{"formula": "SrSnO3/AgTaO3 (substrate: KNbO3(001))", "xc": "an ML model of a dielectric-dependent hybrid + spin-orbit coupling", "remark": "this method failed a lab check", "valence band step from AgTaO3 to SrSnO3 [eV]": -1.18}